Machine-learning estimates for possibly hypothetical materials.

BaCu2SiSeTe3 (P1)
functional: ML-r²SCAN
mh*: 0.56 m₀

CuInTe2 (110) on CrSi2 (10-10), coincidence cell 2
functional: ML-r2SCAN+rVV10 with HSE06 band edges
VBO (CuInTe2 relative to CrSi2): -0.15 eV